Estimates for ideal, clean interfaces

the Bi2Te2S(0001) [R-3m]/SnO2(101) [P42/mnm] interface was studied in ML-predicted r2SCAN+rVV10, where its separation work equals 0.38 J/m^2.
the YIr2(110) [Fd-3m]/TaN(10-11) [P-62m] interface was studied in ML-predicted r2SCAN+rVV10, where its separation work equals 3.58 J/m^2.
the NdSb(100) [Fm-3m]/MoS2(0001) [P63/mmc] interface was studied in ML-predicted r2SCAN+rVV10 (remark: this method failed a lab check: work of separation), where its separation work equals 0.43 J/m^2.
Within ML-predicted r2SCAN+rVV10, Cmcm BaPd(010) on P63mc CdSe(11-20) (remark: this method failed a lab check: work of separation) is found to have a separation work of 1.08 J/m^2.
Within ML-predicted r2SCAN+rVV10, the In(101) [I4/mmm]/SrCO3(001) [Pnma] interface (remark: this method failed a lab check: work of separation) is found to have a separation work of 0.42 J/m^2.
Within ML-predicted r2SCAN+rVV10, the CoB(210) [Pnma]/TbMg(100) [Pm-3m] interface is found to have a separation work of 3.58 J/m^2.
the Zr3GeO8(001) [I-42m]/BaTiF6(10-10) [R-3m] interface was studied in ML-predicted r2SCAN+rVV10, where its separation work equals 1.13 J/m^2.
the Ga2Se3(010) [Cc]/Li3N(10-10) [P6/mmm] interface was studied in ML-predicted r2SCAN+rVV10, where its separation work equals 1.69 J/m^2.
Within ML-predicted r2SCAN+rVV10, RuAl(110) on CaTiO3(100) (orthorhombic perovskite structure) (remark: this method failed a lab check: a work of adhesion's change between two substrates) is found to have an ideal work of separation (W_sep) of 1.5 J/m^2.
P63/mmc PtSb(10-10) on Fm-3m CaSe(100) was studied in ML-predicted r2SCAN+rVV10 (remark: this method failed a lab check: work of separation), where its separation work equals 0.37 J/m^2.
Within ML-predicted r2SCAN+rVV10, the Ge(110) [Fd-3m]/CaZn2As2(10-11) [P-3m1] interface is found to have a separation work of 0.75 J/m^2.
the ThGe(100) [Fm-3m]/LaMg(100) [Pm-3m] interface was studied in ML-predicted r2SCAN+rVV10, where its separation work equals 1.74 J/m^2.
the MgTa2O6(100) [P42/mnm]/NiF2(100) [P42/mnm] interface was studied in ML-predicted r2SCAN+rVV10, where its separation work equals 2.42 J/m^2.
Within ML-predicted r2SCAN+rVV10, Sr(001) on LiF(001) (rock salt structure) (remark: this method failed a lab check: a work of adhesion's change between two substrates) is found to have an ideal work of separation (W_sep) of 0.24 J/m^2.
the Ag(111) [Fm-3m]/Ir(100) [Fm-3m] interface was studied in ML-predicted r2SCAN+rVV10, where its separation work equals 3.52 J/m^2.
the Pt5Se4(001) [P21/c]/Hf5Te4(100) [I4/m] interface was studied in ML-predicted r2SCAN+rVV10, where its separation work equals 0.9 J/m^2.
I4/mmm Ca4As2O(001) on P4/nmm Ba2OTe(001) was studied in ML-predicted r2SCAN+rVV10, where its separation work equals 0.38 J/m^2.
Within ML-predicted r2SCAN+rVV10, Pm-3m Ni3Si(100) on P21/c LaVO4(001) (remark: this method failed a lab check: work of separation) is found to have a separation work of 1.48 J/m^2.
the TaGe2(0001) [P6222]/TiSb2(110) [I4/mcm] interface was studied in ML-predicted r2SCAN+rVV10, where its separation work equals 2.24 J/m^2.
Within ML-predicted r2SCAN+rVV10, C2/m TiO(201) on P63/mmc Hf(0001) is found to have a separation work of 3.07 J/m^2.
Within ML-predicted r2SCAN+rVV10, the La2BiO2(103) [I4/mmm]/YCuS2(100) [Pnma] interface (remark: this method failed a lab check: work of separation) is found to have a separation work of 0.92 J/m^2.
Within ML-predicted r2SCAN+rVV10, Ti(0001) on Ca-ended CaSnO3(010) (orthorhombic perovskite structure) (remark: this method failed a lab check: a work of adhesion's change between two substrates) is found to have an ideal work of separation (W_sep) of 2.09 J/m^2.
the Cu(111) [Fm-3m]/MnO2(110) [P42/mnm] interface was studied in ML-predicted r2SCAN+rVV10 (remark: this method failed a lab check: work of separation), where its separation work equals 1.8 J/m^2.
Within ML-predicted r2SCAN+rVV10, the Ru(0001) [P63/mmc]/Hf2N2S(0001) [P-3m1] interface (remark: this method failed a lab check: work of separation) is found to have a separation work of 2.65 J/m^2.
Within ML-predicted r2SCAN+rVV10, the SrTl(111) [Pm-3m]/Cu(111) [Fm-3m] interface is found to have a separation work of 1.94 J/m^2.
the V3Si(111) [Pm-3n]/Pd3P2S8(0001) [P-3m1] interface was studied in ML-predicted r2SCAN+rVV10 (remark: this method failed a lab check: work of separation), where its separation work equals 3.27 J/m^2.
the Ru(10-10) [P63/mmc]/ZrW2(100) [Fd-3m] interface was studied in ML-predicted r2SCAN+rVV10, where its separation work equals 5.61 J/m^2.
La(001) deposited on ReB2(10−10) was studied in ML-predicted r2SCAN+rVV10 (remark: this method has passed no lab check, and failed one on pairs that react), where its ideal work of separation (W_sep) equals 3.31 J/m^2.
Within ML-predicted r2SCAN+rVV10, the IrSi(101) [Pnma]/La2O2S(01-11) [P-3m1] interface (remark: this method failed a lab check: work of separation) is found to have a separation work of 1.06 J/m^2.
Within ML-predicted r2SCAN+rVV10, the TaNi3(001) [Pmmn]/Er2O2Se(0001) [P-3m1] interface (remark: this method failed a lab check: work of separation) is found to have a separation work of 1.83 J/m^2.
I4/mmm TiAl3(112) on Cmcm BaPdS2(010) was studied in ML-predicted r2SCAN+rVV10 (remark: this method failed a lab check: work of separation), where its separation work equals 1.17 J/m^2.
Within ML-predicted r2SCAN+rVV10, Fm-3m Ir(100) on P-6m2 MoP(0001) is found to have a separation work of 6.63 J/m^2.